Estimates, from a fitted model

For each compound: ML-estimated optical dielectric constant; ML-estimated highest phonon frequency ω_max [wavenumbers]
Sr₂Mg₂Fe₁₂P₂O₂₅ = 4.2 933
BiFeSSe₂ = 14 311
Ca4GaCN5 = 4.6 1643
CdSn₂H₁₀ = 4.2 1948
Re₄(Se₂S)₃ = 13 427
Ca₂ZnSbN = 9 566
GeC = 7.3 772
Sr₂Mg₂Co₁₂O₂₂ = 5.7 718
ZnGeO₃ = 3.8 715
Rb₂MnBeZnS₄ = 4.3 560
SiV4S8 = 11 526
SC₆O₁₀ = 2.3 2287
Cd₀.₉₇Ni₀.₀₃O = 5.3 334
O3SnTb = 4.6 658
La₁.₆₈Bi₀.₃₂Te₃ = 15 150
TmSc₃Fe₄P₁₃ = 18 467
Na2Dy3NbSe4S4 = 6.2 341
Ge₂As₂S₄Se = 7.7 396
La₆YTi₆VO₂₅ = 5.1 825
FeKMo₂O₈ (space group P3̄m1) = 3.7 952
Nd2Hf2S7 = 8.0 378
HgH (space group I4/mmm) = 6.8 1030
Mn₂Au₄Se₃ = 11 210
Rb₅Pt₂I₁₃ = 5.0 180